{"compound": "Sr3SiN3H", "space_group": "Cmce", "method": "ML-r2SCAN+SOC", "r²SCAN bandgap including SOC [eV]": 2.36}
{"compound": "monoclinic HfCs2Te3", "space_group": "P21/m, #11", "method": "ML-r2SCAN+SOC", "r²SCAN bandgap including SOC [eV]": 0.89}
{"compound": "trigonal TlNaSiF6", "space_group": "P312, #149", "method": "ML-r2SCAN+SOC", "r²SCAN bandgap including SOC [eV]": 5.64}
{"compound": "Cs(H2S)(SH)", "space_group": "Cmc21", "method": "ML-r2SCAN+SOC", "r²SCAN bandgap including SOC [eV]": 4.27}
{"compound": "orthorhombic AlLiRb2P2", "space_group": "Ibam, #72", "method": "ML-r2SCAN+SOC", "r²SCAN bandgap including SOC [eV]": 2.12}
{"compound": "rhombohedral V4Ca6SrO17", "space_group": "R-3m, #166", "method": "ML-r2SCAN+SOC", "r²SCAN bandgap including SOC [eV]": 3.67}
{"compound": "triclinic Cd4ZnLa3K6P10", "space_group": "P1, #1", "method": "ML-r2SCAN+SOC", "r²SCAN bandgap including SOC [eV]": 0.43}
{"compound": "tetragonal GaInK2Te4", "space_group": "I-4, #82", "method": "ML-r2SCAN+SOC", "r²SCAN bandgap including SOC [eV]": 1.59}
{"compound": "tetragonal AgCe2Cs3Se6", "space_group": "P-4, #81", "method": "ML-r2SCAN+SOC", "r²SCAN bandgap including SOC [eV]": 0.66}
{"compound": "triclinic HgGa4BeS8", "space_group": "P1, #1", "method": "ML-r2SCAN+SOC", "r²SCAN bandgap including SOC [eV]": 2.41}
{"compound": "orthorhombic TaAuO3", "space_group": "Pnma, #62", "method": "ML-r2SCAN+SOC", "r²SCAN bandgap including SOC [eV]": 1.06}
{"compound": "orthorhombic IrTaSe4", "space_group": "Pmn21, #31", "method": "ML-r2SCAN+SOC", "r²SCAN bandgap including SOC [eV]": 0.20}
{"compound": "LiBaYSe3", "space_group": "Cmcm", "method": "ML-r2SCAN+SOC", "r²SCAN bandgap including SOC [eV]": 1.83}
{"compound": "tetragonal BaBrF", "space_group": "P4/nmm, #129", "method": "ML-r2SCAN+SOC", "r²SCAN bandgap including SOC [eV]": 5.30}
{"compound": "KNaCdH4", "space_group": "P63", "method": "ML-r2SCAN+SOC", "r²SCAN bandgap including SOC [eV]": 4.24}
{"compound": "C10H13F5OTe", "space_group": "C2", "method": "ML-r2SCAN+SOC", "r²SCAN bandgap including SOC [eV]": 3.90}
{"compound": "tetragonal TaTiGaO6", "space_group": "P42nm, #102", "method": "ML-r2SCAN+SOC", "r²SCAN bandgap including SOC [eV]": 2.37}
{"compound": "monoclinic Rb6SiH3I5", "space_group": "Cc, #9", "method": "ML-r2SCAN+SOC", "r²SCAN bandgap including SOC [eV]": 3.39}
{"compound": "monoclinic C14F12Br2N2Pb", "space_group": "C2/c, #15", "method": "ML-r2SCAN+SOC", "r²SCAN bandgap including SOC [eV]": 2.81}
{"compound": "triclinic Te2S3", "space_group": "P1, #1", "method": "ML-r2SCAN+SOC", "r²SCAN bandgap including SOC [eV]": 0.71}
{"compound": "monoclinic AuTa2LaNa6O11", "space_group": "P21/c, #14", "method": "ML-r2SCAN+SOC", "r²SCAN bandgap including SOC [eV]": 2.21}
{"compound": "monoclinic CeSc2Rb2Se6", "space_group": "C2/m, #12", "method": "ML-r2SCAN+SOC", "r²SCAN bandgap including SOC [eV]": 0.95}
{"compound": "triclinic PbSe4I6", "space_group": "P-1, #2", "method": "ML-r2SCAN+SOC", "r²SCAN bandgap including SOC [eV]": 1.44}
{"compound": "orthorhombic RbSbAl2O6", "space_group": "Pmn21, #31", "method": "ML-r2SCAN+SOC", "r²SCAN bandgap including SOC [eV]": 3.97}